Machine-learning estimates, not calculations

At the ML-r2SCAN level, As(Ga) diffusing via V(Ga) in the -1 charge state in Ga2O3 (β-phase) shows a long-range migration barrier of 3.24 eV. According to surrogate r2SCAN, Sn_i [+1] in SiGe (ordered zinc-blende) has a migration energy of 1.44 eV. At the estimated r2SCAN level, B in interstitial configuration, q = +3 in β-Si3N4 shows a long-range migration barrier of 0.65 eV. At the ML-estimated DFT (r2SCAN) level, vanadium diffusing interstitially in scandium oxide (Sc₂O₃) (Ia3̄, #206) (bixbyite, net charge +5) shows a migration barrier of 1.85 eV. According to ML-estimated r2SCAN, S_i, q = +2 in wurtzite GaN has a migration enthalpy of 1.27 eV. At the ML-r2SCAN level, mobile interstitial Sb carrying total charge +1 in hafnon, HfSiO4 shows a hopping barrier for long-range diffusion of 0.59 eV. At the ML-estimated r2SCAN level, interstitial C with charge -1 in ZnSe (zinc-blende) shows a migration barrier of 0.87 eV. According to ML-predicted r2SCAN, Mo on interstitial sites with charge +4 in ZnS (zinc-blende) has a migration enthalpy of 1.5 eV. At the ML-estimated HSE06 level, interstitial N atoms, q = -1 in LiTaO3 (rhombohedral) shows a migration barrier of 1.06 eV. According to surrogate r2SCAN, Ta interstitial [+2] in BeO (P63mc) (wurtzite) has a migration barrier of 1.76 eV. At the ML-estimated r2SCAN level, O_Si + V_Si complex [+2] in 3C-SiC shows a migration barrier of 7.22 eV. At the ML-estimated r2SCAN level, the Al_In-V_In pair with charge -3 in InP (zinc-blende) shows a migration barrier of 2.24 eV. According to ML-predicted r2SCAN, Co migration by the interstitial mechanism in ZrO2 (P42/nmc) (tetragonal, charge +3) has a migration energy of 2.48 eV. At the ML-HSE06 level, Si-site I with an adjacent Si vacancy in charge state +1 in silicon shows an energy barrier for diffusion (excluding formation) of 1.92 eV. According to ML-estimated r2SCAN, the Re_Ti-V_Ti pair in C54 TiSi2 has a migration barrier of 4.75 eV. At the ML-estimated r2SCAN level, Cr_i^+2 in BN (hexagonal) shows a migration barrier of 0.52 eV. According to ML-predicted r2SCAN, vacancy-mediated Ge_Ta (V_Ta partner) in TaC (rock-salt) has a migration barrier of 4.4 eV. According to ML-estimated HSE06, vacancy-mediated arsenic diffusion in MgO (Fm-3m) (rock-salt, on Mg's site, paired with a vacancy of Mg, charge +1) has a kinetic barrier to long-range diffusion of 3.03 eV. At the ML-predicted HSE06 level, the 0 state of Zr_Zn + V_Zn complex in ZnO (P63mc) (wurtzite) shows a diffusion barrier of 1.54 eV. According to ML-r2SCAN, the Te_O-V_O pair in the +2 charge state in ZrSiO4 (zircon-type) has a migration energy of 3.16 eV. According to surrogate r2SCAN, Cu(N) diffusing via V(N) in TiN (rock-salt) has an energy barrier for diffusion (excluding formation) of 3.35 eV. According to estimated HSE06, As on interstitial sites, q = +3 in Al2O3 (corundum) has a hopping barrier for long-range diffusion of 2.91 eV. According to ML-r2SCAN, interstitial Ta, q = +5 in TiO2 (anatase) has a rate-limiting migration barrier of 2.26 eV. According to estimated r2SCAN, the +1 state of As in interstitial configuration in polar orthorhombic HfO2 has a long-range migration barrier of 1.2 eV.